Estimated by a model fitted to DFT

Formula, Symmetry, System, Method, Migration barrier [eV]
diamond-cubic C, "Fd3̄m, No. 227", "sulfur interstitial migration, doubly positive", ML-estimated r²SCAN, 2.86
4H-SiC, "P6₃mc, No. 186", "arsenic interstitial migration, singly negative", ML-predicted r²SCAN, 1.61